Estimated by a model fitted to DFT

Task: estimate the ML-predicted HSE06 hybrid DFT result for the Si–N complex (Si_S–N_S) in 2H-MoS2 (P63/mmc).
Answer: binding energy (positive if they attract) (N_S(0) + Si_S(0) → N_S–Si_S(0)) 0.77 eV

Task: estimate the ML-predicted HSE06 hybrid DFT result for the Be–Ca complex (Be_i–Ca_Ga) in β-Ga2O3 (C2/m) (remark: shallow levels aren't counted).
Answer: transition level below conduction band (+2/+1) 4 eV

Task: estimate the ML-HSE06 hybrid DFT result for Br migration by the vacancy mechanism in La2O3 (P-3m1) (hexagonal, on O's site, paired with a vacancy of O, charge +3).
Answer: migration barrier 1.65 eV

Task: estimate the surrogate HSE06 hybrid DFT result for the Mn–Cl complex (Mn_i–Cl_Si) in Si.
Answer: binding energy (positive if they attract) (Fermi level at mid-gap) 1.27 eV

Q: What does estimated HSE06 hybrid DFT give for diffusion of the Si_O-v_O complex in tetragonal SnO (P4/nmm) (q = -2)?
A: The migration barrier is 2.52 eV.

Q: What does ML-estimated r2SCAN meta-GGA give for Mn_i migration in ordered zinc blende Si0.5Ge0.5 (F-43m) (q = +3)?
A: The migration barrier is 0.89 eV.

Q: What does ML-HSE06 hybrid DFT give for the Be–Be complex (Be_Sn–Be_Sn) in rutile SnO2 (P42/mnm) (remark: shallow levels aren't counted)?
A: The transition level above valence band (+2/+1) is 0.12 eV.

Task: estimate the ML-predicted HSE06 hybrid DFT result for the N–Te complex (N_i–Te_N) in GaN.
Answer: binding energy (positive if they attract) (Te_N(+1) + N_i(-1) → Te_N–N_i(0)) 0.55 eV